Estimates from a network trained on simulations for real and hypothetical materials (not calculations)

We ran ML-r2SCAN on Cs2NpO4 (dicesium neptunate) (space group I4/mmm) and found that its average phonon frequency is 232 cm^-1.

When Sc3NaSiS7 (space group P6_3) is calculated with ML-r2SCAN, the highest e_31,f under substrate clamping is 1.23 C/m2.

We ran ML-r2SCAN+rVV10 on Sn4Zn2HfSe6S6 (space group C2/c) and found that its longitudinal sound velocity v_L is 3.59 km s⁻¹.

When Cu6Cs7F19 (space group P2_1/c) is calculated with ML-r2SCAN shifted to the HSE06 gap, the birefringence value (Δn) at λ = 589 nm is 0.027.